{"formula": "L21 HfNi2Ga(1 1 1) surface", "xc": "ML-r²SCAN", "work function Φ [eV]": 4.8}
{"formula": "La4Zn5P(0 0 1) surface", "sg": "Pmmn, #59", "xc": "ML-r²SCAN", "work function Φ [eV]": 2.6}